Estimated by a model fitted to DFT

1. ferroelectric orthorhombic HfO2, Li–vacancy defect pair (Li_Hf–Va_Hf): ML-HSE binding energy (positive if they attract) (Li_Hf(-1) + v_Hf(-1) → Li_Hf–v_Hf(-2)) 1.41 eV
2. 4H-SiC [P63mc, No. 186], F–Mg defect pair (F_C–Mg_Si): ML-HSE binding energy (positive if they attract) (Fermi level at the valence band's top) 2.17 eV